* Mg in Ir at 400 K: ML-DFT (r2SCAN) segregation free energy at grain boundaries (ΔF_seg) -0.5 eV
* SmPS4 [Immm], interstitial H: ML-hybrid DFT (HSE06) (remark: further charges may be stable; 4f levels left out) (0/+) level relative to the valence band maximum 2.0 eV
* Mg2CoSn intermetallic [P63/mmc, No. 194], (0001) facet: ML-DFT (r2SCAN) surface energy σ 0.8 J/m^2
* copper silver phosphide Cu2AgP2 [P21/c, No. 14]: ML-r2SCAN+rVV10 plasma frequency ωp 2.7 eV
* amorphous S27Ga73: ML-r2SCAN+D3 (remark: a learned potential made the glass) estimated bandgap energy with band tails omitted 1.8 eV
* P4/nmm SrTiN2(001) on P-4m2 InGaAs2(001) [zincblende (100)], fit 2: ML-r2SCAN+rVV10 (remark: this method failed a lab check) work of separation (WoS) 1.2 J/m^2
* Zr (0001) deposited on ZnTiO3 (10−14) (ilmenite type): ML-r2SCAN+rVV10 with HSE06 band edges Ec − EF at the interface 0.9 eV
* ScPd2Ga on top of GaN (10-10): ML-r2SCAN with HSE06 band edges (remark: this method failed a lab check) Ec − EF at the interface 0.8 eV